A fitted model's guesses (not first-principles results):

Q: What does ML-r²SCAN with hybrid band edges give for amorphous B0.5Ti0.5O1.07N0.46 on 4H-SiC (remark: a learned potential made the glass; this method failed a lab check)?
A: The conduction-edge offset (B0.5Ti0.5O1.07N0.46 relative to 4H-SiC) is -0.03 eV.

Task: estimate the ML-r²SCAN with hybrid band edges result for amorphous Tm0.8Ge0.2O0.97N0.42 on 4H-SiC (remark: a learned potential made the glass; this method failed a lab check; 4f levels left out).
Answer: conduction-edge offset (Tm0.8Ge0.2O0.97N0.42 relative to 4H-SiC) -0.13 eV

Q: What does ML-r²SCAN with hybrid band edges give for amorphous Si0.9P0.1O2.05 on 4H-SiC (remark: a learned potential made the glass; this method failed a lab check)?
A: The conduction-edge offset (Si0.9P0.1O2.05 relative to 4H-SiC) is 3.33 eV.

Q: What does ML-r²SCAN with hybrid band edges give for amorphous TbN0.14O1.29 on 4H-SiC (remark: a learned potential made the glass; this method failed a lab check; 4f levels left out)?
A: The conduction-edge offset (Tb1O1.29N0.14 relative to 4H-SiC) is -0.19 eV.

Task: estimate the ML-r²SCAN with hybrid band edges result for amorphous Mg0.9Hf0.1Se1.1 on 1L MoTe2 (remark: a learned potential made the glass; this method failed a lab check).
Answer: conduction-edge offset (Mg0.9Hf0.1Se1.1 relative to MoTe2) 1.61 eV

Q: What does ML-r²SCAN with hybrid band edges give for amorphous Lu0.9Hf0.1O1.13N0.28 on GaN (remark: a learned potential made the glass; this method failed a lab check)?
A: The conduction-edge offset (Lu0.9Hf0.1O1.13N0.28 relative to GaN) is 1.09 eV.

Q: What does ML-r²SCAN with hybrid band edges give for amorphous P0.8Dy0.2O1.67N0.42 on monolayer MoS2 (remark: a learned potential made the glass; this method failed a lab check; 4f levels left out)?
A: The conduction-edge offset (P0.8Dy0.2O1.67N0.42 relative to MoS2) is 3.13 eV.

Q: What does ML-r²SCAN with hybrid band edges give for amorphous Hf0.4Si0.6O2 on 1L WSe2 (remark: a learned potential made the glass; this method failed a lab check)?
A: The conduction-edge offset (Si0.6Hf0.4O2 relative to WSe2) is 1.85 eV.

Q: What does ML-r²SCAN with hybrid band edges give for amorphous Ta0.9Si0.1O2.45 on GaSb (remark: a learned potential made the glass; this method failed a lab check)?
A: The conduction-edge offset (Ta0.9Si0.1O2.45 relative to GaSb) is 1.32 eV.

Task: estimate the ML-r²SCAN with hybrid band edges result for amorphous Ga0.9Mg0.1O1.45 on InGaAs2 (remark: a learned potential made the glass; this method failed a lab check).
Answer: conduction-edge offset (Ga0.9Mg0.1O1.45 relative to InGaAs2) 0.82 eV

Q: What does ML-r²SCAN with hybrid band edges give for amorphous P0.8Sc0.2O2.3 on 4H-SiC (remark: a learned potential made the glass; this method failed a lab check)?
A: The conduction-edge offset (P0.8Sc0.2O2.3 relative to 4H-SiC) is 4.20 eV.

Task: estimate the ML-r²SCAN with hybrid band edges result for amorphous Y0.7Nd0.3O1.09N0.27 on GaN (remark: a learned potential made the glass; this method failed a lab check; 4f levels left out).
Answer: conduction-edge offset (Y0.7Nd0.3O1.09N0.27 relative to GaN) 0.97 eV

Q: What does ML-r²SCAN with hybrid band edges give for amorphous La0.8Ba0.2O0.85N0.37 on GaN (remark: a learned potential made the glass; this method failed a lab check)?
A: The conduction-edge offset (La0.8Ba0.2O0.85N0.37 relative to GaN) is 0.31 eV.

Task: estimate the ML-r²SCAN with hybrid band edges result for amorphous Si0.8La0.2O1.9 on Si (remark: a learned potential made the glass; this method failed a lab check).
Answer: conduction-edge offset (Si0.8La0.2O1.9 relative to Si) 2.67 eV

Task: estimate the ML-r²SCAN with hybrid band edges result for amorphous Si0.7Hf0.3O1.71N0.19 on GaN (remark: a learned potential made the glass; this method failed a lab check).
Answer: conduction-edge offset (Si0.7Hf0.3O1.71N0.19 relative to GaN) 3.19 eV

Task: estimate the ML-r²SCAN with hybrid band edges result for amorphous Ga0.7Sm0.3O1.5 on monolayer MoS2 (remark: a learned potential made the glass; this method failed a lab check; 4f levels left out).
Answer: conduction-edge offset (Ga0.7Sm0.3O1.5 relative to MoS2) 1.43 eV

Task: estimate the ML-r²SCAN with hybrid band edges result for amorphous Ti0.8Y0.2O1.38N0.35 on 4H-SiC (remark: a learned potential made the glass; this method failed a lab check).
Answer: conduction-edge offset (Ti0.8Y0.2O1.38N0.35 relative to 4H-SiC) -0.77 eV

Q: What does ML-r²SCAN with hybrid band edges give for amorphous Al0.6Ge0.4O1.7 on InGaAs2 (remark: a learned potential made the glass; this method failed a lab check)?
A: The conduction-edge offset (Al0.6Ge0.4O1.7 relative to InGaAs2) is 2.27 eV.

Task: estimate the ML-r²SCAN with hybrid band edges result for amorphous Al0.8Er0.2O1.5 on Ge (remark: a learned potential made the glass; this method failed a lab check; 4f levels left out).
Answer: conduction-edge offset (Al0.8Er0.2O1.5 relative to Ge) 2.84 eV

Q: What does ML-r²SCAN with hybrid band edges give for amorphous Ge0.7Ga0.3O1.85 on GaN (remark: a learned potential made the glass; this method failed a lab check)?
A: The conduction-edge offset (Ge0.7Ga0.3O1.85 relative to GaN) is 0.86 eV.

Q: What does ML-r²SCAN with hybrid band edges give for amorphous Ba0.5P0.5O1.27N0.32 on 1L MoS2 (remark: a learned potential made the glass; this method failed a lab check)?
A: The conduction-edge offset (Ba0.5P0.5O1.27N0.32 relative to MoS2) is 3.48 eV.

Task: estimate the ML-r²SCAN with hybrid band edges result for amorphous Ti0.9Si0.1O2 on Si3Ge (remark: a learned potential made the glass; this method failed a lab check).
Answer: conduction-edge offset (Ti0.9Si0.1O2 relative to Si3Ge) 0.40 eV

Task: estimate the ML-r²SCAN with hybrid band edges result for amorphous Al0.7Zn0.3O1.35 on 4H-SiC (remark: a learned potential made the glass; this method failed a lab check).
Answer: conduction-edge offset (Al0.7Zn0.3O1.35 relative to 4H-SiC) 0.07 eV

Q: What does ML-r²SCAN with hybrid band edges give for amorphous Nd0.6Ti0.4O1.7 on 4H-SiC (remark: a learned potential made the glass; this method failed a lab check; 4f levels left out)?
A: The conduction-edge offset (Nd0.6Ti0.4O1.7 relative to 4H-SiC) is 0.01 eV.